Im-3m Mo(110) on I222 Ag2BaSnSe4(100) was studied in ML-r2SCAN+rVV10 with HSE06 band edges (remark: this method failed a lab check), where its ΦBn equals 0.91 eV.
Within ML-r2SCAN meta-GGA, Au₃BaGaS₄ [C2/c, #15] is found to have a formation energy per atom of -0.85 eV/atom.